Machine-learning estimates for materials that may not exist (not simulated directly)

Task: estimate the ML-r2SCAN meta-GGA result for Ni in contact with AlN(10-10).
Answer: interfacial energy 2.74 J/m2

Q: What does ML-r2SCAN meta-GGA give for a neutral vacancy on the O sublattice (VO) in Sr2FeGeO6 [No. 225] (at the O-rich extreme)?
A: The formation enthalpy is 0.75 eV.